Surrogate-model predictions

{"compound": "film of BaAg5(10-10) on AgInSe2(110)", "method": "ML-estimated r2SCAN+rVV10", "remark": "this method failed a lab check: work of separation", "work of separation (WoS) [J/m^2]": 1.5}
{"compound": "film of MnF2(110) on Nd2O3(0001)", "method": "ML-estimated r2SCAN+rVV10", "work of separation (WoS) [J/m^2]": 1.2}
{"compound": "Pb(001)/IrO2(110) stack", "method": "ML-estimated r2SCAN+rVV10", "remark": "this method has passed no lab check, and failed one on pairs that react", "interfacial cleavage energy [J/m^2]": 1.8}
{"compound": "film of AlP(110) on perovskite CaSnO3(100)", "method": "ML-estimated r2SCAN+rVV10", "work of separation (WoS) [J/m^2]": 2.1}
{"compound": "film of Ta2N(10-10) on PrCd(110)", "method": "ML-estimated r2SCAN+rVV10", "work of separation (WoS) [J/m^2]": 2.8}
{"compound": "film of Pt3Te4(0001) on CaAgP(0001)", "method": "ML-estimated r2SCAN+rVV10", "remark": "this method failed a lab check: work of separation", "work of separation (WoS) [J/m^2]": 0.8}
{"compound": "film of IrO2(110) on Ni(100)", "method": "ML-estimated r2SCAN+rVV10", "work of separation (WoS) [J/m^2]": 2.9}
{"compound": "film of CrSb(10-10) on SrGa2Te4(110)", "method": "ML-estimated r2SCAN+rVV10", "remark": "this method failed a lab check: work of separation", "work of separation (WoS) [J/m^2]": 0.7}
{"compound": "film of cubic NbN(100) on TaB(111)", "method": "ML-estimated r2SCAN+rVV10", "work of separation (WoS) [J/m^2]": 3.4}
{"compound": "F-43m BAs(111)A on R-3m CuInO2(01-12)", "method": "ML-estimated r2SCAN+rVV10", "work of separation (WoS) [J/m^2]": 2.2}
{"compound": "Cu3Au(111)/MoSi2(001) stack", "method": "ML-estimated r2SCAN+rVV10", "remark": "this method has passed no lab check, and failed one on pairs that react", "interfacial cleavage energy [J/m^2]": 3.1}
{"compound": "P63/mmc Be(0001) on P3121 BiPO4(0001)", "method": "ML-estimated r2SCAN+rVV10", "remark": "this method failed a lab check: work of separation", "work of separation (WoS) [J/m^2]": 1.3}
{"compound": "film of ScS(100) on NaF(100)", "method": "ML-estimated r2SCAN+rVV10", "remark": "this method failed a lab check: work of separation", "work of separation (WoS) [J/m^2]": 0.3}
{"compound": "Fm-3m SrSe(100) on I41/amd GdVO4(110)", "method": "ML-estimated r2SCAN+rVV10", "work of separation (WoS) [J/m^2]": 0.6}
{"compound": "film of Ti2AlN(0001) on Zr(0001)", "method": "ML-estimated r2SCAN+rVV10", "work of separation (WoS) [J/m^2]": 4.3}
{"compound": "film of Bi(0001) on Ni2Ge(001)", "method": "ML-estimated r2SCAN+rVV10", "work of separation (WoS) [J/m^2]": 1.8}
{"compound": "film of Hf5Ge3(10-10) on K2Te(110)", "method": "ML-estimated r2SCAN+rVV10", "remark": "this method failed a lab check: work of separation", "work of separation (WoS) [J/m^2]": 1}
{"compound": "film of TaSi2(0001) on MnPt(001)", "method": "ML-estimated r2SCAN+rVV10", "work of separation (WoS) [J/m^2]": 4}
{"compound": "film of Mo(110) on SrPd2(100)", "method": "ML-estimated r2SCAN+rVV10", "work of separation (WoS) [J/m^2]": 3}
{"compound": "I-42d AgInSe2(101) on Pnma YF3(010)", "method": "ML-estimated r2SCAN+rVV10", "work of separation (WoS) [J/m^2]": 0.4}
{"compound": "Ag(111) on Al-ended LiAlO2(101) (γ-LiAlO2 structure)", "method": "ML-estimated r2SCAN+rVV10", "remark": "this method failed a lab check: a work of adhesion's change between two substrates", "interfacial cleavage energy [J/m^2]": 0.9}
{"compound": "film of Cu(111) on Ti2O3(11-20)", "method": "ML-estimated r2SCAN+rVV10", "work of separation (WoS) [J/m^2]": 1.5}
{"compound": "film of TiAl3(001) on Sr2ZnN2(110)", "method": "ML-estimated r2SCAN+rVV10", "remark": "this method failed a lab check: work of separation", "work of separation (WoS) [J/m^2]": 2}
{"compound": "P-3m1 Ag2F(01-11) on I4/mmm HfH2(101)", "method": "ML-estimated r2SCAN+rVV10", "work of separation (WoS) [J/m^2]": 2.2}